ML-r2SCAN+rVV10 with HSE06 band edges gives molybdenum monoboride (001) on a LuNiSb(110) substrate (remark: this method failed a lab check) a φBn of 0.09 eV.

ML-r2SCAN+rVV10 with HSE06 band edges predicts that VNi3(001) on an antimony trisulfide (100) substrate (remark: this method failed a lab check) has a φBn of 0.84 eV.

ML-r2SCAN+rVV10 with HSE06 band edges predicts that aluminum(110) on a dicalcium silicate (100) substrate (remark: this method failed a lab check) has a φBn of 1.59 eV.

ML-r2SCAN+rVV10 with HSE06 band edges gives copper germanide (001) on an aluminum sulfide (0001) (R-3c) substrate (remark: this method failed a lab check) a φBn of 0.90 eV.

ML-r2SCAN+rVV10 with HSE06 band edges predicts that Fd-3m PrMg2(111) on Fd-3m Si(100) (remark: this method failed a lab check; 4f levels left out) has a φBn of 0.35 eV.

ML-r2SCAN+rVV10 with HSE06 band edges gives platinum digermanide (110) on a Sr2PdO3(001) substrate, lattice match 2 (remark: this method failed a lab check) a φBn of 0.46 eV.

ML-r2SCAN+rVV10 with HSE06 band edges gives Pt3Te4(0001) on a RbLuS2(0001) substrate, lattice match 2 (remark: this method failed a lab check) a φBn of 3.00 eV.

ML-r2SCAN+rVV10 with HSE06 band edges predicts that AuSn(10-10) on a calcium titanate (010) substrate (remark: this method failed a lab check) has a φBn of 0.34 eV.

ML-r2SCAN+rVV10 with HSE06 band edges gives P6/mmm ScB2(11-20) on I-42d MgSiAs2(100) (remark: this method failed a lab check) a φBn of 0.82 eV.

ML-r2SCAN+rVV10 with HSE06 band edges gives holmium monosulfide (100) on a bismuth indate (100) substrate (remark: this method failed a lab check; 4f levels left out) a φBn of 1.21 eV.

ML-r2SCAN+rVV10 with HSE06 band edges gives Pm-3m AuZn(110) on P21/m In6S7(100) (remark: this method failed a lab check) a φBn of 0.31 eV.

ML-r2SCAN+rVV10 with HSE06 band edges gives I4/mmm MoSi2(001) on I-42d ZnSnSb2(110) (remark: this method failed a lab check) a φBn of 0.25 eV.

ML-r2SCAN+rVV10 with HSE06 band edges predicts that Fm-3m NbC(100) on R-3m RbLuSe2(10-14) (remark: this method failed a lab check) has a φBn of 1.07 eV.

ML-r2SCAN+rVV10 with HSE06 band edges gives Fm-3m TiN(100) on Pnma GdGaO3(001) (remark: this method failed a lab check; 4f levels left out) a φBn of 1.68 eV.

ML-r2SCAN+rVV10 with HSE06 band edges predicts that Fm-3m Au(111) on Fm-3m RbCl(100) (remark: this method failed a lab check) has a φBn of 3.48 eV.

ML-r2SCAN+rVV10 with HSE06 band edges predicts that Fm-3m NbC(100) on P212121 Ag2GeO3(011) (remark: this method failed a lab check) has a φBn of -0.08 eV.

ML-r2SCAN+rVV10 with HSE06 band edges predicts that Pm-3m TbZn(110) on Pnma Bi2S3(100) (remark: this method failed a lab check; 4f levels left out) has a φBn of -0.14 eV.

ML-r2SCAN+rVV10 with HSE06 band edges predicts that cobalt disilicide (110) on a calcium molybdate (001) substrate (remark: this method failed a lab check) has a φBn of 0.59 eV.

ML-r2SCAN+rVV10 with HSE06 band edges gives vanadium nitride (100) on a tantalum oxynitride (100) substrate (remark: this method failed a lab check) a φBn of 0.41 eV.

ML-r2SCAN+rVV10 with HSE06 band edges predicts that titanium(0001) on a tin(IV) fluoride (001) substrate (remark: this method failed a lab check) has a φBn of 0.06 eV.

ML-r2SCAN+rVV10 with HSE06 band edges gives titanium nitride (100) on a cuprous oxide (110) substrate (remark: this method failed a lab check) a φBn of 0.52 eV.

ML-r2SCAN+rVV10 with HSE06 band edges gives ruthenium aluminide (110) on a gadolinium niobate (110) substrate (remark: this method failed a lab check; 4f levels left out) a φBn of 1.92 eV.

ML-r2SCAN+rVV10 with HSE06 band edges gives TbZn(110) on a LaCuO2(01-12) substrate (remark: this method failed a lab check; 4f levels left out) a φBn of 0.86 eV.

ML-r2SCAN+rVV10 with HSE06 band edges gives titanium monosilicide (110) on a potassium chloride (100) substrate, lattice match 2 (remark: this method failed a lab check) a φBn of 1.96 eV.

ML-r2SCAN+rVV10 with HSE06 band edges predicts that bcc tungsten(100) on a thorium oxytelluride (001) substrate (remark: this method failed a lab check) has a φBn of -0.18 eV.

ML-r2SCAN+rVV10 with HSE06 band edges predicts that Pm-3m ZrRu(110) on P4/nmm Ba2OTe(001) (remark: this method failed a lab check) has a φBn of 0.01 eV.

ML-r2SCAN+rVV10 with HSE06 band edges predicts that titanium aluminide (101) on a CaZn2P2(0001) substrate (remark: this method failed a lab check) has a φBn of 0.72 eV.

ML-r2SCAN+rVV10 with HSE06 band edges predicts that LaRu2(110) on an InGaN2(010) [wurtzite (10-10)] substrate, lattice match 2 (remark: this method failed a lab check) has a φBn of 0.03 eV.

ML-r2SCAN+rVV10 with HSE06 band edges gives Ti3O(10-10) on a CuNbO3(021) substrate (remark: this method failed a lab check) a φBn of 0.36 eV.

ML-r2SCAN+rVV10 with HSE06 band edges predicts that IrGe(001) on a barium hexafluorosilicate (11-20) substrate (remark: this method failed a lab check) has a φBn of 4.16 eV.

ML-r2SCAN+rVV10 with HSE06 band edges gives gold(100) on a BaSiN2(010) substrate (remark: this method failed a lab check) a φBn of 3.76 eV.

ML-r2SCAN+rVV10 with HSE06 band edges gives Pm-3m ZrIr3(111) on R-3m Bi2Se3(0001) (remark: this method failed a lab check) a φBn of -0.70 eV.